Machine-learning estimates, not calculations

| Crystal | Symmetry | Case | Method | Remark | Result |
|---|---|---|---|---|---|
| monoclinic HfO₂ | - | Se substitutional on O paired with a W substitutional on Hf (SeO–WHf) | ML-estimated HSE06 | - | binding energy (positive if they attract) (Fermi level at the host's own trapped hole's level) -2.66 eV |
| α-quartz SiO2 | P3221 | As on Si's site next to Si on O's site | ML-HSE06 | - | binding energy (positive if they attract) (As_Si(0) + Si_O(0) → As_Si–Si_O(0)) 3.86 eV |
| alpha-Al2O3 | R-3c | I on O's site next to N on O's site | surrogate HSE06 | - | binding energy (positive if they attract) (I_O(+1) + N_O(0) → I_O–N_O(+1)) 0.56 eV |
| rutile SnO₂ | - | migration of the Sc interstitial, q=+3 | ML-predicted HSE06 | - | migration barrier 0.54 eV |
| monoclinic ZrO₂ | P2₁/c | Cd substitutional on Zr paired with a Ti substitutional on Zr (CdZr–TiZr) | ML-HSE06 | - | binding energy (positive if they attract) (between neutral defects) 0.35 eV |
| zinc-blende InP | - | migration of the Cd interstitial, q=0 | ML-estimated r²SCAN | - | migration barrier 0.77 eV |
| rutile GeO₂ | - | migration of the Cr interstitial, q=+3 | ML-predicted r²SCAN | - | migration barrier 1.7 eV |
| bulk 2H-WS₂ | - | migration of the Cr interstitial, q=0 | ML-r²SCAN | - | migration barrier 1.05 eV |
| wurtzite GaN | P6₃mc | Mg substitutional on Ga paired with a Cl interstitial defect (Mg_Ga–Clᵢ) | ML-HSE06 | shallow levels aren't counted | transition level above valence band (0/-1) 2.88 eV |
| 3C-SiC | - | C-vacancy-assisted migration of C-site Ta, q=+4 | surrogate r²SCAN | - | migration barrier 5.28 eV |
| diamond cubic Si | Fd-3m | substitutional Ag impurity paired with a substitutional Ga impurity (AgSi–GaSi) | ML-estimated HSE06 | shallow levels aren't counted | transition level above valence band (0/-1) 0.66 eV |
| HfZrO4 | Pc | F on O's site next to interstitial Hf, an ordered alloy | ML-estimated HSE06 | shallow levels aren't counted | transition level below conduction band (0/-1) 0.75 eV |